Values estimated by a neural network for known or invented materials:

When a (0001)-oriented AlAs2BiO6 surface (space group R-3) is calculated with ML-r²SCAN, the surface energy is 0.18 J/m².

We ran ML-HSE on B2Ge18O47Sr8 (space group C2) and found that its predicted band gap is 4.84 eV.

We ran ML-HSE on CuS8Y5 (space group R3m) and found that its shear modulus is 24.3 GPa.

When Cd8Sb (space group I4/mmm) is calculated with ML-r²SCAN, the shear modulus is 8.3 GPa.

We ran ML-r2SCAN with HSE06 band edges on zirconium on the yttrium site in C2O7Y2 (space group Fd-3m) (remark: further charges may be stable) and found that its transition level above valence band (0/-1) is 5.37 eV.

We ran ML-HSE on Nb on Ti's site in Ba2TiS4 (space group P21/m) (remark: further charges may be stable) and found that its transition level above valence band (+1/0) is 2.54 eV.

When Ca2F9LiPdRb2 (space group Pnma) is calculated with ML-r2SCAN+rVV10, the shear modulus is 25.1 GPa.

We ran ML-r²SCAN on YB2 on Si(001) and found that its interface energy is 0.99 J/m².